All values below are estimates from a machine-learned model of what the named method would give, not calculations or measurements. Some random noise has been added.

The estimated DFT-r2SCAN energy of segregation (dopant at the optimal interface site minus dopant in the semiconductor) for an extra H atom between lattice sites at the interface between GdSi2 and Ge(001) (remark: an idealized interface) is about -1.8 eV.
With estimated DFT-r2SCAN, the segregation energy (dopant energy at the best interface site minus that inside the semiconductor) for interstitial F at the Si(110) face beneath a layer of Nb3Pt (remark: an idealized interface) is -1.67 eV.
The estimated DFT-r2SCAN functional places the dopant segregation energy (positive if the dopant prefers the semiconductor interior to every interface site) for N at a site normally held by Ge at the interface between MnSi and Ge(001) (remark: an idealized interface) at -2.1 eV.
Modelling a single Au interstitial sitting between the amorphous Ho2Si2O7 film and the Si(001) surface (remark: an idealized interface; a learned potential made the glass) with estimated DFT-r2SCAN, one finds that the interface segregation energy (referenced to the dopant inside the semiconductor, negative if the best interface site attracts it) is -1.85 eV.
What does estimated DFT-r2SCAN give for the segregation energy per dopant atom of an extra Ni atom between lattice sites at the interface of CuAl on Si(111) (remark: an idealized interface)? -1.7 eV.
For an interface between Pd (fcc) and Si(111) containing an extra C atom between lattice sites (remark: an idealized interface), the segregation energy (energy change on moving the dopant from inside the semiconductor to its most stable interface site) at the estimated DFT-r2SCAN level of theory is -1.39 eV.
Within the estimated DFT-r2SCAN approximation, the interfacial dopant segregation energy for one O atom in an interstitial position at the interface between amorphous Y0.8Al0.2O1.5 and Si(001) (remark: an idealized interface; a learned potential made the glass) takes the value -1.73 eV.
